Values estimated by a neural network for materials that may not exist:

With ML-r2SCAN+rVV10, we obtain for CsMg6GaHg3Te11 [P-1] an electron band mass of 0.261 mₑ.
Calculations on the neutral Zr vacancy in Zr-Ag-Sc compound Zr$_2$Ag$_2$Sc [No. 139] (Zr-rich) with ML-DFT (r2SCAN) yield a formation enthalpy of 2.19 eV.
With ML-DFT (r2SCAN), we obtain for Ag14InGa [R3m] an intraband plasma frequency of 6.96 eV.
Calculations on a V$_3$Nb gate electrode on HfO$_2$ with ML-DFT (r2SCAN) (remark: a learned potential made the glass; this method failed a lab check) yield an effective work function of the metal on the dielectric of 3.73 eV.
With ML-hybrid DFT (HSE06), we obtain for Ru on the Cd site in cadmium beryllium telluride CdBeTe$_2$ [No. 122] (remark: further charges may be stable) an acceptor level (0/1-) above E$_v$ of 1.50 eV.
Calculations on HgZn$_4$Mg$_7$B$_2$O$_{15}$ [No. 2] with ML-DFT (r2SCAN) yield a static relative permittivity of 10.4.
With ML-r2SCAN+U, we obtain for the magnesium nickel tin sulfide Mg$_7$Ni$_{16}$SnS$_{32}$ [No. 121] an estimated band gap E$_g$ of 0.00 eV.
Calculations on the sodium zinc fluoride Na$_3$ZnF$_5$ [No. 140] with ML-DFT (r2SCAN) (remark: without LO-TO splitting) yield a maximum zone-center phonon frequency (no LO-TO splitting) of 514 cm-1.
With ML-DFT (r2SCAN), we obtain for glassy Si-Se-Ge-As (39 at.% Se, 16 at.% Ge and 4 at.% As, balance Si) (remark: a learned potential made the glass) a static relative permittivity ε$_r$ of 11.3.
With ML-DFT (r2SCAN), we obtain for the ScP/AlGaAs$_2$(001) contact an interface energy per unit area of 0.68 J/m².
With ML-DFT (r2SCAN), we obtain for the radium rhenium hydride RaReH$_9$ [No. 194] a K$_0$ of 31.1 GPa.
With an ML model of the study of a defect (r2SCAN, against HSE06's band edges, with one trapped carrier's self-interaction removed), we obtain for Ir on the Ge site in GaGeO$_3$ [No. 162] (remark: further charges may be stable) a mid-gap defect formation energy in the most favourable chemical-potential limit of 3.01 eV.